However they are worded, all statements below give machine-learned estimates of the named method's results, not calculations or measurements. Some random noise has been added.

The surrogate r2SCAN data give the segregation energy for the Co_i defect at the interface of Si(111) with an overlayer of NiGe (MnP type) (remark: an idealized interface) as -1.9 eV.
With the surrogate r2SCAN functional, the dopant segregation energy (best interface site relative to the semiconductor interior, negative if the interface is preferred) for the Nb interstitial at the interface between amorphous Ga2O3 and Si(001) (remark: an idealized interface; a learned potential made the glass) works out to -0.3 eV.
In this work, the segregation energy (final minus initial energy as the dopant leaves the semiconductor interior for the best interface site) for a single Sc interstitial at the Si(001) face beneath a layer of amorphous Ho2Si2O7 (remark: an idealized interface; a learned potential made the glass) at the surrogate r2SCAN level is -6.42 eV.
At the surrogate r2SCAN level, the dopant segregation energy for In on SiGe(001) with the Au interstitial at the interface (remark: an idealized interface) is -3.42 eV.
The surrogate r2SCAN data give the bulk-to-interface transfer energy (dopant energy at the best interface site minus that in the semiconductor) for an interstitial Al atom at the buried interface of Os-covered Ge(001) (remark: an idealized interface) as about -3.4 eV.
This section concerns the Se-on-Si substitution at the junction of Sn and SiGe(110) (remark: an idealized interface), whose solute segregation energy (energy with the dopant at its preferred interface site less that with it in the semiconductor) in surrogate r2SCAN is -1.91 eV.
Using surrogate r2SCAN, we find that the segregation energy (negative when the best interface site is more stable than a site inside the semiconductor) for the IrGa/Si(110) interface with the N_Si substitutional defect (remark: an idealized interface) is -2.20 eV.
We consider substitutional Sb at the interface of ScGa on SiGe(001) (remark: an idealized interface), for which the surrogate r2SCAN dopant segregation energy (best interface site relative to the semiconductor interior, negative if the interface is preferred) is -0.3 eV.
For a system consisting of the Sc3In/Si(110) interface with a single Mg atom replacing Si (remark: an idealized interface), the surrogate r2SCAN interfacial segregation energy is -2.4 eV.
Question: For an interface between Ta2Ni and Si(001) containing a single Al interstitial (remark: an idealized interface), what is the minimum segregation energy (interface minus semiconductor interior, at the most favourable site) in surrogate r2SCAN? Answer: -1.5 eV.
